According to ML-DFT-r2SCAN, Mg<sub>5</sub>TiNiRhAu<sub>3</sub> (P4/mmm) has a ρλ along the worst axis of 22.1 ×10⁻¹⁶ Ω m².
At the ML-DFT-r2SCAN level, Sr<sub>3</sub>Cu<sub>4</sub>Zn<sub>4</sub> (C2/m) shows a lowest principal unscreened plasma frequency of 3.89 eV.
At the ML-DFT-r2SCAN level, Y<sub>4</sub>CaRh (F-43m) shows a localized surface plasmon resonance quality factor −ε<sub>1</sub>/ε<sub>2</sub> at 633 nm of 0.09.
At the ML-DFT-r2SCAN level, Hf<sub>5</sub>TiTe<sub>4</sub> (Cmmm) shows a D<sub>calc</sub> of 10.0 g/cm³.
According to ML-DFT-r2SCAN, PtIrO4 (P2/m) has an atomic volume of 10.9 Å³ per atom.
At the ML-r²SCAN+rVV10 shifted to the HSE06 gap level, Te9H21C8N5O2 (Pna21) shows a direct absorption edge (α = 1 μm⁻¹) of 1.87 eV.
At the ML-r²SCAN+rVV10 level, the (001) surface of Bi3PSe3 (P21/m) shows an estimated surface band gap of 0.46 eV.
According to ML-r²SCAN+rVV10, BaLaMgP2 (Cmc21) (at 300 K) has a C<sub>V</sub> of 1.39 MJ/(m³ K).